Surrogate-model predictions

At the surrogate r²SCAN+rVV10 level, the hexagonal Sr (101̄1)/tetragonal Ba₃In₂O₆ (001) interface (remark: this method failed a lab check: work of separation) shows an ideal work of separation of 1.29 J/m^2.